Q: What does ML-r²SCAN give for the (311̄) facet of Sr₇CdSi₁₂Pb₄O₃₆ (Cm)?
A: The E_vac − E_VBM is 5.88 eV.

Q: What does ML-r²SCAN give for the (011̄2) facet of AgAlO₂ (R3̄m)?
A: The E_vac − E_VBM is 5.29 eV.

Task: estimate the ML-r2SCAN+rVV10 result for the (001) surface of C33H24N4 (P1).
Answer: E_vac − E_VBM 4.71 eV

Q: What does ML-r²SCAN give for the (105) facet of BaMn₃S₄ (I4̄2d)?
A: The E_vac − E_VBM is 4.81 eV.

Task: estimate the ML-r2SCAN+rVV10 result for the (102̄) facet of AgCd₂InSe₂S₂ (Cm).
Answer: E_vac − E_VBM 5.78 eV

Q: What does ML-r2SCAN+rVV10 give for the (101) surface of LiB2PN4 (I-42m)?
A: The E_vac − E_VBM is 5.01 eV.

Q: What does ML-r2SCAN+rVV10 give for the (311) surface of NaAlF4 (Cmcm)?
A: The E_vac − E_VBM is 9.01 eV.

Task: estimate the ML-r²SCAN result for the (110) facet of KPtRhO₄ (Imma).
Answer: E_vac − E_VBM 3.85 eV

Task: estimate the ML-r²SCAN result for the (110) facet of Ag₂SiO₃ (Cmc2₁).
Answer: E_vac − E_VBM 6.03 eV

Q: What does ML-r²SCAN give for the (110) facet of Li₉Zn₁₂Sb₃Te₁₆S₈ (I4mm)?
A: The E_vac − E_VBM is 5.43 eV.

Q: What does ML-r2SCAN+rVV10 give for the (100) facet of BaPb₂C₈O₉ (Pnma)?
A: The E_vac − E_VBM is 5.81 eV.

Q: What does ML-r2SCAN+U give for the (100) facet of BeV₂GeO₇ (P1̄)?
A: The E_vac − E_VBM is 6.08 eV.